Estimates from a network trained on simulations.

With ML-r2SCAN+rVV10, we obtain for InAsTe3 in P21/m, no. 11 a bulk modulus B_0 of 29.9 GPa.
Calculations on Co4Hg3P11Pb12Se in P2/m, no. 10 with ML-r2SCAN yield a bulk modulus B_0 of 43.8 GPa.
Calculations on TiRe2O4 in Fd-3m with ML-r2SCAN yield a bulk modulus B_0 of 234 GPa.
Calculations on K2PtI2Br4 in I4/mmm, no. 139 with ML-r2SCAN+D4 yield a bulk modulus B_0 of 15.8 GPa.
Calculations on C7H19CoN12 in P-1, no. 2 with ML-r2SCAN+rVV10 yield a bulk modulus B_0 of 16.6 GPa.
With ML-r2SCAN+rVV10, we obtain for Cs2YbCdSb2 in Pmc21, no. 26 a bulk modulus B_0 of 22.5 GPa.
Calculations on CsTaAs2 in C2/c, no. 15 with ML-r2SCAN yield a bulk modulus B_0 of 15.4 GPa.
With ML-r2SCAN+rVV10, we obtain for La6AsP3Se2 in C2/m, no. 12 a bulk modulus B_0 of 76 GPa.
Calculations on Hf2W2BeZn3 in P63/mmc, no. 194 with ML-r2SCAN yield a bulk modulus B_0 of 165 GPa.
Calculations on Li10Mg4O9 in P42/nmc, no. 137 with ML-r2SCAN+U yield a bulk modulus B_0 of 95 GPa.
Calculations on MgMn5Ti(BiO4)6 in P1, no. 1 with ML-r2SCAN+U yield a bulk modulus B_0 of 119 GPa.
With ML-r2SCAN+U, we obtain for Li2NiGaF7 in P-1, no. 2 a bulk modulus B_0 of 73 GPa.
Calculations on Ce8Hf2P3Se5N3 in P31m, no. 157 with ML-r2SCAN+rVV10 yield a bulk modulus B_0 of 84 GPa.
With ML-r2SCAN, we obtain for Zr2IrGe2 in P4/mbm a bulk modulus B_0 of 171 GPa.
With ML-r2SCAN, we obtain for Y6Ge2SbS3 in C2/m, no. 12 a bulk modulus B_0 of 77 GPa.
With ML-r2SCAN, we obtain for Al31BN32 in P-43m a bulk modulus B_0 of 209 GPa.
With ML-r2SCAN+U, we obtain for Y2FeGaO6 in P21/c, no. 14 a bulk modulus B_0 of 197 GPa.
With ML-r2SCAN, we obtain for La3Ni3Ga8 in Immm, no. 71 a bulk modulus B_0 of 87 GPa.
Calculations on YMg3Ag2 in P63/mmc, no. 194 with ML-r2SCAN yield a bulk modulus B_0 of 58 GPa.
With ML-r2SCAN, we obtain for Ru2GaP in P4/mmm, no. 123 a bulk modulus B_0 of 243 GPa.
Calculations on TiSnO4 in Pmma with ML-r2SCAN+U yield a bulk modulus B_0 of 206 GPa.
With ML-r2SCAN, we obtain for MnCo2Ge2 in I4/mmm a bulk modulus B_0 of 131 GPa.
Calculations on Cs2KLuI6 in Fm-3m, no. 225 with ML-r2SCAN+rVV10 yield a bulk modulus B_0 of 15.1 GPa.
With ML-r2SCAN+rVV10, we obtain for TiMoO4F2 in P1 a bulk modulus B_0 of 41.6 GPa.
Calculations on ZrTiTe2P in I4mm with ML-PBEsol yield a bulk modulus B_0 of 55 GPa.
With ML-r2SCAN+U, we obtain for La5Ti2Co3B9O27 in P21, no. 4 a bulk modulus B_0 of 142 GPa.
Calculations on ZnSnSb2 in P-4m2 with ML-r2SCAN+rVV10 yield a bulk modulus B_0 of 49.8 GPa.
With ML-r2SCAN, we obtain for Sc6Mg23Te in Fm-3m a bulk modulus B_0 of 45.3 GPa.
Calculations on Th8C2N3 in C2/m, no. 12 with ML-r2SCAN yield a bulk modulus B_0 of 95 GPa.
Calculations on Mg6GeSb in P4/nmm with ML-r2SCAN yield a bulk modulus B_0 of 47.9 GPa.
With ML-r2SCAN, we obtain for Fe9Mo3O4 in P63/mmc, no. 194 a bulk modulus B_0 of 191 GPa.
With ML-r2SCAN+rVV10, we obtain for K2SrMgBi2 in Pmc21, no. 26 a bulk modulus B_0 of 22.6 GPa.